Values estimated by a neural network:

With ML-r2SCAN meta-GGA, we obtain for the Be/4H-SiC(0001̄) metal-semiconductor junction an interface energy E_int of 2.04 J/m^2.
With ML-r2SCAN meta-GGA, we obtain for the Hf/4H-SiC(0001̄) metal-semiconductor junction an interface energy E_int of -0.47 J/m^2.
Calculations on Nb3Au2 on InP(001) with ML-r2SCAN meta-GGA yield an interface energy E_int of -0.04 J/m^2.
With ML-r2SCAN meta-GGA, we obtain for the ScB₂/diamond(001) metal-semiconductor junction an interface energy E_int of 3.65 J/m^2.
With ML-r2SCAN meta-GGA, we obtain for the ScSn₂/Ge(110) metal-semiconductor junction an interface energy E_int of 0.28 J/m^2.
With ML-r2SCAN meta-GGA, we obtain for IrSn2 on SiGe(110) an interface energy E_int of 0.71 J/m^2.
With ML-r2SCAN meta-GGA, we obtain for the NbAu₂/3C-SiC(001) metal-semiconductor junction an interface energy E_int of 1.74 J/m^2.
With ML-r2SCAN meta-GGA, we obtain for the PtAl₂/AlP(110) metal-semiconductor junction an interface energy E_int of 1.14 J/m^2.
With ML-r2SCAN meta-GGA, we obtain for the AuIn₂/c-BN(001) metal-semiconductor junction an interface energy E_int of 4.96 J/m^2.
Calculations on the V₂Ga₅/ZnSe(110) metal-semiconductor junction with ML-r2SCAN meta-GGA yield an interface energy E_int of 1.12 J/m^2.
With ML-r2SCAN meta-GGA, we obtain for the ZrRu₂/InAlAs₂(001) metal-semiconductor junction an interface energy E_int of 0.37 J/m^2.
Calculations on the Ti₃Cu₄/3C-SiC(001) metal-semiconductor junction with ML-r2SCAN meta-GGA yield an interface energy E_int of 1.06 J/m^2.
Calculations on the ScGa/3C-SiC(110) metal-semiconductor junction with ML-r2SCAN meta-GGA yield an interface energy E_int of 1.54 J/m^2.
Calculations on MgRh on GaN(0001) with ML-r2SCAN meta-GGA yield an interface energy E_int of 1.48 J/m^2.
With ML-r2SCAN meta-GGA, we obtain for the FeSn/AlSb(110) metal-semiconductor junction an interface energy E_int of 1.36 J/m^2.
Calculations on the VAu₂/ZnO(0001̄) metal-semiconductor junction with ML-r2SCAN meta-GGA yield an interface energy E_int of 0.08 J/m^2.
Calculations on the VSi₂/diamond(001) metal-semiconductor junction with ML-r2SCAN meta-GGA yield an interface energy E_int of 4.27 J/m^2.
Calculations on Hf2Au on In2AsP(001) with ML-r2SCAN meta-GGA yield an interface energy E_int of -0.03 J/m^2.
With ML-r2SCAN meta-GGA, we obtain for the LaNi₃/β-Ga₂O₃(100) metal-semiconductor junction an interface energy E_int of -2.54 J/m^2.
With ML-r2SCAN meta-GGA, we obtain for Zr3Au on c-BN(110) an interface energy E_int of 2.52 J/m^2.
Calculations on the BeAu/4H-SiC(0001̄) metal-semiconductor junction with ML-r2SCAN meta-GGA yield an interface energy E_int of 1.55 J/m^2.
With ML-r2SCAN meta-GGA, we obtain for MgIr2 on ZnSe(001) an interface energy E_int of 0.53 J/m^2.
With ML-r2SCAN meta-GGA, we obtain for VB2 on ZnTe(110) an interface energy E_int of 1.78 J/m^2.
Calculations on the Ti₃Ga/CdS(0001) metal-semiconductor junction with ML-r2SCAN meta-GGA yield an interface energy E_int of -0.97 J/m^2.